Surrogate-model predictions

monoclinic HfO₂ (P2₁/c), Hf-site B neighboring Hf-site Zr
functional: ML-predicted HSE06 hybrid DFT
binding energy (positive if they attract) (B_Hf(+1) + Zr_Hf(0) → B_Hf–Zr_Hf(+1)): 0.08 eV

c-BN, B-site Mo neighboring B-site Y
functional: ML-HSE06 hybrid DFT
binding energy (positive if they attract) (Fermi level at mid-gap): 0.5 eV